Estimated by a model fitted to DFT

ML-r2SCAN+rVV10 run on Fd-3m ZrW2(110) on Im-3m Nb(110) finished: interfacial work of separation = 4.6 J m⁻²
ML-r2SCAN+rVV10 run on CaCl₂(110)/Sr₂Nb₂O₇(010) interface finished: interfacial work of separation = 0.3 J m⁻²
ML-r2SCAN+rVV10 run on CuScO₂(112̄2)/LiBr(110) interface finished: interfacial work of separation = 1 J m⁻²
ML-r2SCAN+rVV10 run on WTe₂(001)/Ba₄As₂O(001) interface (remark: this method failed a lab check: work of separation) finished: interfacial work of separation = 0.6 J m⁻²
ML-r2SCAN+rVV10 run on Ni(111) on top of Sr-terminated SrHfO₃(010) (remark: this method failed a lab check: a work of adhesion's change between two substrates) finished: interfacial work of separation = 1.3 J m⁻²
ML-r2SCAN+rVV10 run on Cmcm ScGe2(010) on Im-3m K(110) finished: interfacial work of separation = 1.1 J m⁻²
ML-r2SCAN+rVV10 run on NbSi₂(101̄0)/BaSnO₃(110) interface (remark: this method failed a lab check: work of separation) finished: interfacial work of separation = 2.6 J m⁻²
ML-r2SCAN+rVV10 run on MnPd(001)/HfSiO₄(101) interface (remark: this method failed a lab check: work of separation) finished: interfacial work of separation = 1.5 J m⁻²